Estimated by a model fitted to DFT

We ran ML-estimated HSE06 on an In–Re defect pair ($\mathrm{In_{Al}}$–$\mathrm{Re_{Al}}$) in θ-Al$_2$O$_3$ and found that its association energy for $\mathrm{In_{Al}}^{0}$ + $\mathrm{Re_{Al}}^{2+}$ -> ($\mathrm{In_{Al}}$–$\mathrm{Re_{Al}}$)$^{2+}$ (energy released on pairing) is -0.01 eV.